Approximate values from a learned model for real and hypothetical materials (not calculations)

When the junction between La0.5Y0.5Al0.5Ga0.5O3 and BiAlxGa1−xO3 (x = 0.5) (substrate: NdGaO3(001)) is calculated with an ML model of a dielectric-dependent hybrid with spin–orbit coupling (remark: this method failed a lab check), the hole barrier from the first layer into the second is -1.1 eV.
We ran an ML model of a dielectric-dependent hybrid with spin–orbit coupling on the junction between AgNbO3 and BaxPb1−xTiO3 (x = 0.5) (substrate: GdScO3(001)) (remark: this method failed a lab check) and found that its hole barrier from the first layer into the second is -0.1 eV.